Machine-learning estimates, not calculations

rhombohedral lanthanum aluminum oxide (R-3c), lutetium-for-aluminum substitution paired with a carbon-for-lanthanum substitution by ML-DFT-HSE06 (remark: shallow levels aren't counted) → charge-state transition level (3+/2+) referenced to the VBM 0.21 eV
hafnium dioxide (HfO2) (Pca21), nitrogen interstitial defect paired with a potassium interstitial defect by ML-estimated DFT-HSE06 → binding energy for K_i• + N_i• -> (K_i-N_i)•• (energy cost of separating the pair) 0.09 eV
β-Ga2O3 (C2/m), Li on Ga's site next to interstitial O by ML-estimated DFT-HSE06 (remark: shallow levels aren't counted) → charge-state transition level (2−/4−) referenced to the VBM 4.1 eV
A-lanthanum(III) oxide, germanium-for-lanthanum substitution paired with an arsenic-for-lanthanum substitution by estimated DFT-HSE06 → binding energy for neutral pair from neutral constituents (energy cost of separating the pair) 0.62 eV
gallium(III) nitride (GaN), yttrium-for-gallium substitution paired with a strontium-for-gallium substitution by ML-predicted DFT-HSE06 (remark: shallow levels aren't counted) → charge-state transition level (1+/0) referenced to the VBM 0.31 eV
monoclinic zirconium oxide, indium-for-zirconium substitution paired with a carbon-for-oxygen substitution by ML-estimated DFT-HSE06 (remark: shallow levels aren't counted) → charge-state transition level (0/3−) referenced to the VBM 3.24 eV
wurtzite beryllia (P63mc), beryllium monovacancy paired with an iron-for-beryllium substitution by ML-estimated DFT-HSE06 (remark: shallow levels aren't counted) → charge-state transition level (3−/4−) referenced to the VBM 8.81 eV
α-quartz SiO2 (P3221), Ba on Si's site next to C on Si's site by estimated DFT-HSE06 → binding energy for neutral pair from neutral constituents (energy cost of separating the pair) 2.09 eV